These calculated values have been blurred a little, so none is exact.

Entry for the β-AlGa0.75In0.25O3/β-Ga1.75Al0.25O3 heterojunction, strained to β-Al1.25Ga0.75O3 (−201) (remark: this method failed a lab check: barrier for holes): approximate dielectric-dependent hybrid + SOC VBO (β-AlIn0.25Ga0.75O3 − β-Al0.25Ga1.75O3) = -0.07 eV.
At the approximate HSE06 + SOC level, the VBO (Zn0.875Cd0.125Se0.9375Te0.0625 − ZnSe0.9375Te0.0625) for the Zn0.875Cd0.125Se0.9375Te0.0625/ZnTe0.0625Se0.9375 heterojunction, strained to GaAs (001) is about -0.1 eV.
For the VBO (AgTa0.5Nb0.5O3 − LaAl0.75Sc0.25O3) of AgTa0.5Nb0.5O3/LaAl0.75Sc0.25O3 on LaGaO3(001), approximate dielectric-dependent hybrid + SOC yields about 1.11 eV.
[approximate HSE06 + SOC] The VBO (Hg0.3125Mg0.6875Te − CdTe) for the Mg0.6875Hg0.3125Te/CdTe heterojunction, strained to CdTe (001) is about -0.14 eV.
Estimated VBO (Al0.8125Ga0.1875As − AlAs0.8125P0.1875) for the Ga0.1875Al0.8125As/AlP0.1875As0.8125 heterojunction, strained to GaAs (110) (approximate HSE06 + SOC): 0.11 eV.
As for the InP/In0.25Ga0.75P0.5Sb0.5 heterojunction, strained to InP (001), the VBO (InP − In0.25Ga0.75P0.5Sb0.5) with approximate HSE06 + SOC comes out at -0.60 eV.
Note on the GaAs0.5P0.4375Sb0.0625/Ge heterojunction, strained to GaAs (110): VBO (GaAs0.5P0.4375Sb0.0625 − Ge) with approximate HSE06 + SOC is about -0.9 eV.
System: Cd0.3125Mg0.6875Te/In0.875Ga0.125Sb on Cd0.3125Mg0.6875Te(110) (remark: a layer has next to no gap); functional: approximate HSE06 + SOC; VBO (Cd0.3125Mg0.6875Te − In0.875Ga0.125Sb): -1.3 eV.
Evaluating the VBO (GaN − In0.25Al0.625Ga0.125N) for GaN/In0.25Al0.625Ga0.125N on GaN(0001) (remark: this method failed a lab check: barrier for holes) with approximate HSE06 + SOC gives 0.31 eV.
Method: approximate HSE06 + SOC; property: VBO (In0.9375Al0.0625As − InP); structure: the Al0.0625In0.9375As/InP heterojunction, strained to InAs (001); value: 0.27 eV.
The VBO (Ge − Zn0.1875Mg0.8125S) obtained with approximate HSE06 + SOC for the Ge/Mg0.8125Zn0.1875S heterojunction, strained to GaAs (110) is 2.9 eV.
